All results below come from a machine-learned surrogate that estimates what the named method would give; none is a calculation or measurement. Some random noise has been added.

If ML-predicted HSE06 is used for a vacancy of N next to Fe on Al's site in wurtzite AlN (P63mc), the resulting binding energy (positive if they attract) (between neutral defects) is about 1.3 eV.
Our ML-predicted HSE06 estimate of the neutral-pair binding energy for monolayer tungsten disulfide with the yttrium-on-W substitution sitting right next to one fluorine atom adsorbed on the sheet is 1.1 eV.
The ML-predicted r²SCAN+rVV10 prediction for the relaxed work of separation (cost per unit area of detaching the film, with the impurity on the more favourable face) of ruthenium(0001) on B-terminated vanadium diboride (0001) with oxygen at a coverage of 3/4 ML between them (remark: this method has passed no lab check, and failed one on pairs that react) is about 0.4 J/m^2.
The predicted relaxed interfacial work of separation for the interface between thallium(0001) and Ti-terminated Ti<sub>2</sub>AlN(0001) containing 3.0e14 sulfur atoms per square centimetre (remark: not checked against measurements), using ML-predicted r2SCAN, is 1.1 J/m^2.
The segregation energy (negative when the best interface site is more stable than a site inside the semiconductor) for an extra tantalum atom between lattice sites at the interface that silicon(001) forms with Ni<sub>3</sub>Sb (relaxed from COD 1537947) (remark: an idealized interface), according to ML-predicted r2SCAN, is -2.2 eV.
Question: For the Na_i defect at the plane of contact between titanium disilicide and germanium(111) (remark: an idealized interface), what is the best-site segregation energy (interface minus semiconductor interior) in ML-predicted r2SCAN? Answer: -1.3 eV.
The E_b (neutral pair from neutral constituents, positive if bound) obtained with ML-predicted HSE06 for a hydrogen interstitial defect paired with an aluminum interstitial defect in zircon (ZrSiO4) is 0.48 eV.
